formula & space group & system & theory & remark & E(0/-) - E_VBM [eV] \\
\hline
Mg2ZnSe2S & #36 & Li substituting for Mg (Li_Mg) & ML-r2SCAN with HSE06 band edges & further charges may be stable & 0.94 \\
ScSiSe3 & R-3 & Sb on Se's site & ML-HSE06 & further charges may be stable & 1.35 \\
Ba3ZnPtO6 & #167 & Sn substituting for O (Sn_O) & ML-DD-RSH-CAM & further charges may be stable & 3.23 \\
CuScO2 & P63/mmc & N on O's site & ML-HSE06 & further charges may be stable & 0.68 \\